Estimates, from a fitted model

# ML-estimated band gap [eV]; ML-estimated incompressibility [GPa]
Bi₂La₈S₁₅ 1.66 67
AgLaO₆Ru₂ 0.49 180
Sc₀.₈₅Fe₀.₁₅CuCa₀.₀₃O₂ 3.11 150
AgAlSSe 2.88 63
Ag1.92K0.08O 1.60 70
CdGaGdHg₄Te₈ 0.87 35
Ba₀.₁Mg₀.₉Te 3.18 36
Ag₀.₀₆Li₂.₉₄P (space group P6₃/mmc, hexagonal) 1.82 33
Sr2.67La0.33Bi2.23Si0.77Se8 1.02 39
LiGa0.75La0.25Te2 1.22 31
Se₃Tl₂ 1.08 22
Sm₀.₁₂Y₁.₈₈S₃ 2.64 77
Zr₀.₁Hf₀.₉O₂ 5.53 190
Br₂CuH₄O₂ 2.64 19
SbSe₄Yb 0.76 42
Cs2RbFeCl6 2.22 17
Zn₃As₀.₉Bi₀.₁N 0.74 100
ErILi₂O₂ 4.98 54
Cs₁.₅K₀.₅Ti₂O₉ 3.29 47
AgB₁₄Zn (space group Imma, orthorhombic) 1.98 180
LiErP4O12 7.96 60
BiSb₀.₉As₀.₁S₃ 1.34 34
ScP₀.₉As₀.₁S₄ 2.50 27
Nb₂PdS₆ 0.82 51
SbH₈Ti₀.₅V₁.₅SO₃ 1.77 24
Ge₀.₀₃TePb₀.₉₇ 0.30 41
Cd₀.₂₅Zn₀.₇₅Te 2.00 47
CsS₄SnTm 2.62 27
HfIr₀.₁Si₀.₉O₄ 5.01 250
BrI₇La₂Pb 2.89 18
Cs₂SnAs₁.₄P₀.₆Se₆ 1.67 16
RbEr₂As₀.₅Ge₀.₅S₇ 2.43 38